Estimates, from a fitted model

Columns: ML-estimated enthalpy of formation [eV/at.]; ML-estimated indentation hardness [GPa]
Ba3P2 = -1.18 2.05
Cu1 I2 = -0.23 0.79
Cl6 Li1 Rb2 Y1 = -2.46 0.79
Li1 Sc1 = 0.02 0.445
CCl2 = -0.19 0.81
Hg1 K1 Nb1 O4 = -2.05 2.90
Y2Sn17 = -0.27 1.20
I2 O13 S2 = -0.72 2.85
Fe2S3O3F18 = -2.03 1.73
Cu1 O7 S2 = -1.31 3.18
SRh3Al9 = -0.72 7.5
Cr1 Fe1 O4 = -1.72 7.3
Bi6 Co7 Li2 Ni1 Rh2 = -0.05 3.77
Tb<sub>0.01</sub>Er<sub>1.99</sub>SO<sub>2</sub> = -3.67 6.8
As2 Fe1 S9 Sc2 = -0.90 2.36
Er2 Ge2 S7 = -1.30 3.16
K4 O5 Te1 = -1.74 1.96
ZrAu2Sn = -0.56 2.42
CeMnCo = -0.23 4.04
SiPd3 = -0.62 4.63
Dy5Sb3 = -1.11 3.01
Ba6Cl4O2 = -2.54 1.81
Ag9 In10 P3 Rb2 S25 = -0.59 2.04
Fe1 Ge3 = -0.04 5.1
Er1 H3 = -0.62 6.9
K1 Mo2 O8 Y1 = -2.54 3.67
C1 Cl3 Te1 = -0.19 0.90
Ca2 Cd1 Cl2 S2 = -2.08 1.47
NdGe2Cl11 = -1.50 1.15
Br6 Cs2 Mo1 = -1.39 0.98
Co5 Zr1 = -0.21 4.82